{"compound": "LaY0.25Al0.75O3/La0.5Y0.5Sc0.5Lu0.5O3 heterostructure, coherently strained to (001)-oriented SrTiO3", "method": "an ML model of a dielectric-dependent hybrid + spin-orbit coupling", "remark": "this method failed a lab check", "ΔEc (La0.5Y0.5Sc0.5Lu0.5O3 relative to LaAl0.75Y0.25O3) [eV]": 0.40}
{"compound": "Pb0.5Ca0.5SnO3/YInO3 heterostructure, coherently strained to (001)-oriented BiAl0.75Lu0.25O3", "method": "an ML model of a dielectric-dependent hybrid + spin-orbit coupling", "remark": "this method failed a lab check", "ΔEc (YInO3 relative to Ca0.5Pb0.5SnO3) [eV]": 0.79}
{"compound": "β-AlGaO3/β-Al1.5In0.5O3 on β-Al0.25Ga1.75O3(010)", "method": "an ML model of a dielectric-dependent hybrid + spin-orbit coupling", "remark": "this method failed a lab check", "ΔEc (β-Al1.5In0.5O3 relative to β-AlGaO3) [eV]": -0.34}
{"compound": "β-Ga1.75Al0.25O3/β-Al0.75In0.5Ga0.75O3 heterostructure, coherently strained to (−201)-oriented β-Al0.25In0.25Ga1.5O3", "method": "an ML model of a dielectric-dependent hybrid + spin-orbit coupling", "remark": "this method failed a lab check", "ΔEc (β-Al0.75In0.5Ga0.75O3 relative to β-Al0.25Ga1.75O3) [eV]": 0.13}